Learned estimates of DFT results for known or invented materials.

Task: estimate the ML-DFT-r2SCAN result for PtMgTeO6 (P6322).
Answer: electron polaron coupling constant α 1.9

Task: estimate the ML-DFT-r2SCAN result for Sr3Si4Ag6Sn2Se10S6 (C2).
Answer: electron polaron coupling constant α 2.0

Task: estimate the ML-DFT-r2SCAN result for Bi2UO6 (bismuth uranate) (Pca21).
Answer: electron polaron coupling constant α 11

Q: What does ML-r²SCAN+rVV10 and r²SCAN give for C15H8Cl4N2O (P-1)?
A: The electron polaron coupling constant α is 3.6.